{"formula": "yttrium cobalt manganese oxide YCoMnO5", "sg": "Pmc21", "xc": "ML-r2SCAN+U", "Weiss temperature [K]": 12}
{"formula": "SrY2P9Se4", "sg": "C2/m", "xc": "ML-DFT (r2SCAN)", "mean ε2 over 800–2500 nm (interband only, no Drude term)": 1.0}
{"formula": "BaSi2P2", "sg": "P42mc", "xc": "ML-r2SCAN+rVV10 and r2SCAN", "polaron-renormalized hole effective mass [m_e]": 0.38}
{"formula": "barium iron fluoride BaFeF4", "sg": "C2/c", "case": "calculated at 300 K", "xc": "ML-r2SCAN+U", "% of heat-carrying phonon scattering from 4ph processes": 19.3}
{"formula": "sodium magnesium protactinium sulfide Na3Mg2PaS6", "sg": "C2/m", "xc": "ML-hybrid DFT (HSE06)", "estimated Eg (with SOC) [eV]": 3.18}
{"formula": "VCoAg2", "sg": "P2", "xc": "ML-DFT (r2SCAN)", "ρ0 × λ [×10⁻¹⁶ Ω m²]": 16.8}
{"formula": "Tl9VSb2O12", "sg": "Fmm2", "xc": "ML-DFT (r2SCAN)", "maximum effective transverse piezoelectric coefficient e31,f [C m⁻²]": 0.327}
{"formula": "Ba4YIn", "sg": "P4/mmm", "xc": "ML-DFT (r2SCAN)", "imaginary dielectric function ε2 (interband only) at 1.5 eV": 15.4}